A fitted model's guesses for possibly hypothetical materials (not simulated directly).

* Hf2Fe6As4Pt8Rh (#164): ML-r²SCAN reflectance (633 nm) 54.1 %
* P3221 GeO2(01-11) with a Pnma Ca2SiO4(110) overlayer, fit 4: ML-r2SCAN+rVV10 shortest distance across 1.77 Å
* AlGaSb (Al fraction 0.625)/AlAsSb (Sb fraction 0.5) heterostructure (substrate: GaSb(110)): ML-HSE06+SOC predicted second layer's gap 1.38 eV
* La2MgIr3As4 (P-4b2): ML-r²SCAN interband ε2 (1.25 eV) 17.0
* SnPt6Sr2P (#166): ML-r²SCAN reflectance (633 nm) 50.9 %
* Cu3La2Si2 (#12): ML-r²SCAN mean interband ε2 from 800 to 2500 nm 29.2
* Sn2GeS3 (#62): ML-r2SCAN+SOC conduction spin splitting 0.0 meV
* Ni6ZrMoSe8 (P-42m): ML-r²SCAN bulk over shear modulus 1.90
* SnZnAuOs (#216): ML-r²SCAN absorption of a small sphere in water (700 to 1350 nm) 6.80 μm²/μm³
* Sr3K2Te3O10 (#2): ML-r²SCAN Poisson ratio 0.265
* CaAu3Pb (I4mm): ML-r²SCAN interband ε2 (0.75 eV) 46.0
* Au3Cu2Sr5Ge15 (#107): ML-r²SCAN interband ε2 (1 eV) 36.5